BiTlCl4 (Pnna, orthorhombic)
functional: ML-HSE06 hybrid DFT
ε_∞: 4.03

DyAuAl (Imma, orthorhombic)
functional: ML-r2SCAN meta-GGA
K_0: 106 GPa

Ir (Fm-3m, cubic), dilute Al solute
functional: ML-r2SCAN meta-GGA
enthalpy of dissolution of the solute from its elemental form: -1.69 eV

InAs0.125P0.875/MgSe, pseudomorphic on MgS0.5Se0.5(001)
functional: ML-HSE06 with spin–orbit coupling
remark: this method failed a lab check
conduction band offset ΔE_c (positive if lower in InAs0.125P0.875): 0.77 eV

Li4CaGa2 (P42/mnm), (001) surface
functional: ML-r2SCAN meta-GGA
WF: 2.91 eV

BP(110) contacted by MoN
functional: ML-r2SCAN meta-GGA
interfacial energy per unit area (γ_int): -1.79 J/m²

In0.1875Ga0.8125As/In0.3125Ga0.6875As0.5P0.5, pseudomorphic on InP(001)
functional: ML-HSE06 with spin–orbit coupling
remark: this method failed a lab check
conduction band offset ΔE_c (positive if lower in In0.1875Ga0.8125As): 0.21 eV

Ta3Zr7Si6 (Fm-3m), (110) surface
functional: ML-r2SCAN meta-GGA
surface energy σ: 2.10 J/m²

rhombohedral BaTiO3(11-20)/K2SO4(100) interface
functional: ML-r2SCAN+rVV10
remark: this method failed a lab check
separation work: 0.61 J/m²

orthorhombic CrAs
functional: ML-r2SCAN meta-GGA
remark: without LO-TO splitting
top zone-centre optical mode: 283 cm^-1

Sr2Rh3As4 (P4mm, tetragonal)
functional: ML-HSE06 hybrid DFT
predicted energy gap: 0.00 eV

K2Ca2IrS6 (C2/m)
functional: ML-r2SCAN meta-GGA
CBM effective mass: 4.2 m_0